Compound; Symmetry; Functional; Formation energy with spin-orbit coupling [eV/atom]
Rh2Ba6AsI3; C2/m, #12; ML-r2SCAN+rVV10; -1.24
Au4Pd3Sc; Immm, #71; ML-DFT-r2SCAN; -0.49
MnAs9PtF7; P3112; ML-r2SCAN+rVV10; -1.29
Ga4Pt4Al3; Immm, #71; ML-DFT-r2SCAN; -0.67
ZrKFrO3; Cmcm, #63; ML-DFT-r2SCAN; -2.67
Au6Y2Cs; P6/mmm, #191; ML-DFT-r2SCAN; -0.62
Sn2Y8Te; C2/m, #12; ML-DFT-r2SCAN; -0.61
Zn11VHf; C2/m, #12; ML-DFT-r2SCAN; -0.13
Pb2GeO3F2; Pbcn, #60; ML-DFT-r2SCAN; -1.92
Zn7Cu4Ba3; C2/m, #12; ML-DFT-r2SCAN; -0.13
AlPt2Hf; P4/mmm, #123; ML-DFT-r2SCAN; -1.07
U2AlCu5Rh2Au2; C2/m; ML-DFT-r2SCAN; -0.33
Zn2Hf3La3N8; I-42d, #122; ML-DFT-r2SCAN; -1.43
AuIrY; C2/m, #12; ML-DFT-r2SCAN; -0.74
MoBa3N4; Pmn21, #31; ML-DFT-r2SCAN; -0.96
La8Si5Bi; I-4, #82; ML-DFT-r2SCAN; -0.82